Predictions of a model fitted to DFT for real and hypothetical materials:

[ML-r2SCAN with HSE06's shift] a-Zn0.53Zr0.47O1.47 (remark: a learned potential made the glass; this method failed a lab check): estimated Tauc gap = 4.47 eV
[ML-r2SCAN with HSE06's shift] a-As32Se47Ta21 (remark: a learned potential made the glass; this method failed a lab check): estimated Tauc gap = 1.56 eV
[ML-r2SCAN with HSE06's shift] amorphous Cu66Zr26Y5La3 oxynitride with 46% N (remark: a learned potential made the glass; this method failed a lab check): estimated Tauc gap = 2.72 eV
[ML-r2SCAN with HSE06's shift] a-S52Sn22Te26 (remark: a learned potential made the glass; this method failed a lab check): estimated Tauc gap = 0.82 eV
[ML-r2SCAN with HSE06's shift] a-TiO2-HfO2-ZrO2 (45 mol% HfO2 and 7 mol% ZrO2, balance TiO2) (remark: a learned potential made the glass; this method failed a lab check): estimated Tauc gap = 4.20 eV
[ML-r2SCAN with HSE06's shift] a-Zr0.49La0.27Hf0.24O1.865 (remark: a learned potential made the glass; this method failed a lab check): estimated Tauc gap = 5.24 eV
[ML-r2SCAN with HSE06's shift] a-SiHfBOxNy (Si:Hf:B = 38:35:27, O:N = 95:5) (remark: a learned potential made the glass; this method failed a lab check): estimated Tauc gap = 5.57 eV
[ML-r2SCAN with HSE06's shift] a-Ge35Se57Te8 (remark: a learned potential made the glass; this method failed a lab check): estimated Tauc gap = 1.25 eV
[ML-r2SCAN with HSE06's shift] a-Se64Si9Te27 (remark: a learned potential made the glass; this method failed a lab check): estimated Tauc gap = 1.06 eV
[ML-r2SCAN with HSE06's shift] a-Hf0.55Ti0.33Ta0.12O2.06 (remark: a learned potential made the glass; this method failed a lab check): estimated Tauc gap = 4.29 eV
[ML-r2SCAN with HSE06's shift] amorphous Sn48Se26Te15S11 (remark: a learned potential made the glass; this method failed a lab check): estimated Tauc gap = 0.67 eV
[ML-r2SCAN with HSE06's shift] a-Ti0.58Si0.42O2 (remark: a learned potential made the glass; this method failed a lab check): estimated Tauc gap = 4.40 eV
[ML-r2SCAN with HSE06's shift] a-Bi73Ge23Se4 (remark: a learned potential made the glass; this method failed a lab check): estimated Tauc gap = 0.64 eV
[ML-r2SCAN with HSE06's shift] a-Hf0.75Ti0.25O2 (remark: a learned potential made the glass; this method failed a lab check): estimated Tauc gap = 4.30 eV
[ML-r2SCAN with HSE06's shift] amorphous Ta68Pb32 oxide (remark: a learned potential made the glass; this method failed a lab check): estimated Tauc gap = 4.21 eV
[ML-r2SCAN with HSE06's shift] a-Hf0.66Pb0.21Zr0.13O1.79 (remark: a learned potential made the glass; this method failed a lab check): estimated Tauc gap = 4.03 eV
[ML-r2SCAN with HSE06's shift] a-Ti0.83Al0.17O1.915 (remark: a learned potential made the glass; this method failed a lab check): estimated Tauc gap = 4.04 eV
[ML-r2SCAN with HSE06's shift] a-AlHfSiOxNy (Al:Hf:Si = 60:28:12, O:N = 89:11) (remark: a learned potential made the glass; this method failed a lab check): estimated Tauc gap = 5.04 eV
[ML-r2SCAN with HSE06's shift] a-Ge22Se70Te8 (remark: a learned potential made the glass; this method failed a lab check): estimated Tauc gap = 1.56 eV
[ML-r2SCAN with HSE06's shift] a-Zr0.61Si0.22La0.17O1.915 (remark: a learned potential made the glass; this method failed a lab check): estimated Tauc gap = 5.36 eV
[ML-r2SCAN with HSE06's shift] a-AlHfOxNy (Al:Hf = 67:33, O:N = 50:50) (remark: a learned potential made the glass; this method failed a lab check): estimated Tauc gap = 3.88 eV
[ML-r2SCAN with HSE06's shift] a-SiBTiOxNy (Si:B:Ti = 71:16:13, O:N = 29:71) (remark: a learned potential made the glass; this method failed a lab check): estimated Tauc gap = 3.40 eV
[ML-r2SCAN with HSE06's shift] amorphous As8Ga6Se71Te15 (remark: a learned potential made the glass; this method failed a lab check): estimated Tauc gap = 1.08 eV
[ML-r2SCAN with HSE06's shift] a-Hf0.53La0.22Zr0.13Bi0.12O1.83 (remark: a learned potential made the glass; this method failed a lab check): estimated Tauc gap = 4.37 eV
[ML-r2SCAN with HSE06's shift] a-Ge0.64Ti0.23In0.13O1.935 (remark: a learned potential made the glass; this method failed a lab check): estimated Tauc gap = 4.48 eV
[ML-r2SCAN with HSE06's shift] a-Ge35Se49Si16 (remark: a learned potential made the glass; this method failed a lab check): estimated Tauc gap = 1.06 eV
[ML-r2SCAN with HSE06's shift] amorphous As26Hf37Se37 (remark: a learned potential made the glass; this method failed a lab check): estimated Tauc gap = 2.13 eV
[ML-r2SCAN with HSE06's shift] amorphous Ge40Ta39Hf21 oxide (remark: a learned potential made the glass; this method failed a lab check): estimated Tauc gap = 5.02 eV
[ML-r2SCAN with HSE06's shift] a-Nb0.35Hf0.24Sr0.21Al0.2O1.865 (remark: a learned potential made the glass; this method failed a lab check): estimated Tauc gap = 4.59 eV
[ML-r2SCAN with HSE06's shift] amorphous Sb81P15Y4 oxide (remark: a learned potential made the glass; this method failed a lab check): estimated Tauc gap = 3.30 eV
[ML-r2SCAN with HSE06's shift] a-SiAlOxNy (Si:Al = 94:6, O:N = 80:20) (remark: a learned potential made the glass; this method failed a lab check): estimated Tauc gap = 5.90 eV
[ML-r2SCAN with HSE06's shift] amorphous La64Si36 oxynitride with 6% N (remark: a learned potential made the glass; this method failed a lab check): estimated Tauc gap = 4.94 eV